Surrogate-model predictions

At the ML-predicted DFT-HSE06 level, C on Cu's site next to interstitial vanadium (V, which isn't a vacancy) in Cu2O (Pn-3m) shows a binding energy (energy released on pairing) for neutral defects of 2.64 eV.
According to ML-predicted DFT-HSE06, an interstitial Be atom complexed with an Al substitutional (Be_i–Al_Si) in silicon (Si) has a binding energy (energy released on pairing) for Fermi energy at mid-gap of 1.22 eV.
At the surrogate DFT-HSE06 level, an interstitial Ni atom complexed with Al-site Sc (Ni_i–Sc_Al) in aluminum arsenide (AlAs) shows a binding energy (energy released on pairing) for neutral defects of 0.21 eV.
According to ML-predicted DFT-HSE06, an interstitial H atom complexed with C-site As (H_i–As_C) in 4H-silicon carbide (P63mc, hexagonal) has a binding energy (energy released on pairing) for (As_C–H_i)^•• formed from As_C^• + H_i^• of -0.35 eV.